These calculated values have been blurred a little, so none is exact

1. baddeleyite-type HfO2, defect pair of substitutional carbon on the oxygen site and substitutional indium on the hafnium site: approximate HSE binding energy Eb for C(O)^{2-} + In(Hf)^{-} ⇌ (C(O)–In(Hf))^{3-} (energy cost of separating the pair) -0.28 eV